Estimated by a model fitted to DFT

Within ML-predicted HSE, a vacancy–Mn defect pair (V_Si–Mn_i) in Si is found to have a binding energy (> 0 is attractive) for E_F = E_v + E_g/2 of 2.72 eV.
Within ML-predicted r²SCAN, Mn migration by the interstitial mechanism in SiC in P63mc (4H, charge 0) is found to have a migration barrier of 2.42 eV.